Rough figures, taken from calculations and perturbed at random.

Entry for an interfacial P_Ge or P_Si defect in the Si$_{0.5}$Ge$_{0.5}$/Si(001) heterostructure (incorporated dose: 0.84x10^14 at/cm2) (remark: the alloy is an ordered stand-in): approximate r²SCAN ΔE$_{seg}$ (Si$_{0.5}$Ge$_{0.5}$ bulk → interface) = about -0.06 eV.
With the approximate r²SCAN+rVV10 with HSE06 band edges functional, the CBM of RbF relative to InN for RbF (100) [Fm$\bar{3}$m]/InN (10$\bar{1}$0) [P6$_3$mc] works out to 3.3 eV.
The approximate HSE result for the E$_b$ (positive if bound) for neutral defects of a lithium–silicon defect pair (Li$_\text{i}$–Si$_\text{Hf}$) in monoclinic hafnium oxide (No. 14) is 2.16 eV.
For Ta$_\text{i}$ diffusion in bixbyite scandium oxide (q=+2, unpaired electrons: 3) (remark: If the spin changes on the way, to 1 unpaired electrons, the barrier in r2SCAN could be as low as 2.02 eV; If the spin changes on the way, to 1 unpaired electrons, the barrier in HSE06 could be as low as 2.12 eV), approximate HSE gives the 3D migration energy barrier E$_m$ as 2.22 eV.
Q: What is the approximate r²SCAN (VASP, relaxed, spin orbit: False) segregation energy with respect to a bulk site for substitutional Sb on Si site 1 (2 Ge and 2 Si neighbors) in layer 5 of the a-Ti$_{0.50}$(Si,Ge)0.50/Si$_{0.5}$Ge$_{0.5}$ interface (sample 2)? A: about -0.18 eV.
Modelling As for Si in plane 5 (site 1, with 4 Si as neighbours) at a contact of amorphous Ti0.50Si0.50 on Si, sample 17 with approximate r²SCAN (Ansatz, on VASP's structure), one finds that the n-SBH change is about -0.9 eV.
Approximate HSE06 + spin-orbit coupling puts the segregation energy with respect to a bulk site for As for Si in the film (site 8, with 6 Ti and 2 Si as neighbours) at a contact of amorphous Ti0.62Si0.38 on Si, sample 1 at -0.61 eV.
In approximate HSE, the peak energy of the highest guest-atom jump associated with Ca migration by the vacancy mechanism in La2O3 (P-3m1, hexagonal, on La's site, paired with a vacancy of La, charge -4) (remark: The guest and the vacancy have formal charges of one sign, so they may repel, and be kept together only by the definition) is 1.07 eV.
The E$_b$ (positive if bound) for neutral defects that approximate HSE assigns to a sodium–fluorine defect pair (Na$_\text{Mg}$–F$_\text{O}$) in magnesium oxide is about 7.59 eV.
In the case of MoO3 on PtO2, the CBM of MoO$_3$ relative to PtO$_2$ from approximate r²SCAN+rVV10 with HSE06 band edges is -0.95 eV.
The ΔE$_{seg}$ (GaSb bulk → interface) obtained with approximate HSE for Mn_Ga at the InAs/GaSb(001) interface (incorporated dose: 1.33x10^14 at/cm2) is about 0.0 eV.
Approximate r²SCAN predicts the [0 0 1] migration barrier for Zn migration by the interstitial mechanism in Si3N4 (P63/m, β-phase, charge 0) to be 0.40 eV.
Approximate HSE puts the charge-state transition level (1+/0) under the CBM for a zinc–chlorine defect pair (Zn$_\text{Ga}$–Cl$_\text{O}$) in β-gallium oxide (No. 12) at about 3.79 eV.
What does approximate r²SCAN give for the peak energy of the highest guest-atom jump of vacancy-mediated tungsten diffusion on the aluminum sublattice in aluminum? about 2.42 eV.
The approximate HSE06 + spin-orbit coupling number for the VBM of InAs$_{0.1875}$Sb$_{0.8125}$ relative to InSb of InAs0.1875Sb0.8125/InSb on InAs0.1875Sb0.8125(001) (remark: a layer has next to no gap) is 0.0 eV.
If approximate HSE is used for In$_{0.5}$Ga$_{0.5}$As on InP(001) with H incorporated interstitially at the interface (incorporated dose: 1.43x10^14 at/cm2), the resulting ΔE$_{seg}$ (InP bulk → interface) is about 0.00 eV.
The approximate HSE peak energy of the highest guest-atom jump for Al migration by the vacancy mechanism in HfO2 (Pca21, polar orthorhombic, on Hf's site, paired with a vacancy of Hf, charge -5) (remark: The guest and the vacancy have formal charges of one sign, so they may repel, and be kept together only by the definition) is about 1.4 eV.
